These calculated values have been blurred a little, so none is exact

| crystal | system | functional | depth of the 0/-1 level below the CBM [eV] |
|---|---|---|---|
| β-Ga2O3 | Mg_Ga-N_O complex | approximate HSE06 | 2.08 |